Surrogate-model predictions

We ran ML-r2SCAN+rVV10 on Fm-3m Cu(111) on I41/amd Sn(101) and found that its W_sep is 2.1 J m-2.
We ran ML-r2SCAN+rVV10 on Ca(111) on top of Ti-ended 211 MAX-structured Ti₂SC(0001) (remark: this method has passed no lab check, and failed one on pairs that react) and found that its W_sep is 2.1 J m-2.
When Pb(111) on top of SrO-ended cubic perovskite-structured SrTiO₃(001) is calculated with ML-r2SCAN+rVV10 (remark: this method failed a lab check: a work of adhesion's change between two substrates), the W_sep is 0.5 J m-2.
When La(111) on top of BN(110) (zinc blende type) is calculated with ML-r2SCAN+rVV10 (remark: this method failed its lab check), the W_sep is 1.8 J m-2.
We ran ML-r2SCAN+rVV10 on Fm-3m ThN(100) on Fd-3m HfMo2(100) and found that its W_sep is 3.7 J m-2.
We ran ML-r2SCAN+rVV10 on hexagonal LaCu₂(0001) with a trigonal Sc₂C(0001) overlayer and found that its W_sep is 3 J m-2.
When Ce(111) on LiYF4(112) (scheelite structure) is calculated with ML-r2SCAN+rVV10 (remark: this method failed a lab check: a work of adhesion's change between two substrates), the W_sep is 0.8 J m-2.
We ran ML-r2SCAN+rVV10 on tetragonal Pd₄S(110) with an orthorhombic Cu₂GeTe₃(010) overlayer and found that its W_sep is 1.8 J m-2.
We ran ML-r2SCAN+rVV10 on bcc Ta(111) with a L21 Co₂FeAl(100) overlayer and found that its W_sep is 4.8 J m-2.
When P63/mmc Tm(10-11) on Fm-3m NbN(100) is calculated with ML-r2SCAN+rVV10, the W_sep is 2.9 J m-2.
We ran ML-r2SCAN+rVV10 on tetragonal Si₃Ge(112) [diamond structure (110)] with a fluorite CaF₂(110) overlayer and found that its W_sep is 1 J m-2.
When tetragonal Na₂HgO₂(110) with a rock-salt NaI(100) overlayer is calculated with ML-r2SCAN+rVV10, the W_sep is 0.3 J m-2.
We ran ML-r2SCAN+rVV10 on Zn(0001) on top of ilmenite-structured MgTiO₃(0001) (remark: this method failed a lab check: a work of adhesion's change between two substrates) and found that its W_sep is 0.7 J m-2.
When rhombohedral CdCl₂(0001) with an orthorhombic Rb₂Se₃(110) overlayer is calculated with ML-r2SCAN+rVV10, the W_sep is 0.2 J m-2.
When L10 NbIr(101) with a rhombohedral Ni₃S₂(10-11) overlayer is calculated with ML-r2SCAN+rVV10, the W_sep is 2.7 J m-2.
When monoclinic In₂Ge₂O₇(110) with an orthorhombic CsCuO(110) overlayer is calculated with ML-r2SCAN+rVV10, the W_sep is 0.6 J m-2.
We ran ML-r2SCAN+rVV10 on fcc Au(111) with a rock-salt TbTe(100) overlayer and found that its W_sep is 1.7 J m-2.
We ran ML-r2SCAN+rVV10 on cubic ZnS(100) with a rutile RuO₂(101) overlayer (remark: this method failed a lab check: work of separation) and found that its W_sep is 0.7 J m-2.
When tetragonal Cu₂HgGeS₄(001) with a bcc Mo(111) overlayer is calculated with ML-r2SCAN+rVV10 (remark: this method failed a lab check: work of separation), the W_sep is 3.2 J m-2.
We ran ML-r2SCAN+rVV10 on cubic MgAl₂O₄(100) with a fcc Pt(110) overlayer (remark: this method failed a lab check: work of separation) and found that its W_sep is 1.7 J m-2.
When orthorhombic Sr₂Nb₂O₇(010) with a cubic CsPbF₃(110) overlayer is calculated with ML-r2SCAN+rVV10, the W_sep is 0.6 J m-2.
We ran ML-r2SCAN+rVV10 on hexagonal Ru(0001) with an orthorhombic Co₂Si(001) overlayer and found that its W_sep is 4.6 J m-2.
When hexagonal NbN(10-11) with an α-Ga(001) overlayer is calculated with ML-r2SCAN+rVV10, the W_sep is 2.9 J m-2.
When half-Heusler LiAlGe(110) with an orthorhombic Ir₂Si(010) overlayer is calculated with ML-r2SCAN+rVV10 (remark: this method failed a lab check: work of separation), the W_sep is 2.9 J m-2.